Estimates, from a fitted model

# ML-estimated Debye temperature [K]; ML-estimated enthalpy of formation [eV/atom]
Co<sub>2</sub>VP<sub>0.1</sub>Ga<sub>0.9</sub>: 440, -0.32
LaGd: 150, -0.05
CuZn<sub>2</sub>ScS<sub>4</sub>: 320, -1.22
LuAgAs<sub>2</sub>: 240, -0.73
Ni<sub>0.75</sub>Pt<sub>0.25</sub>Bi<sub>3</sub>: 140, -0.06
BaMgGe3: 270, -0.46
Zr7V3: 200, -0.04
LaHg2Br2: 130, -1.28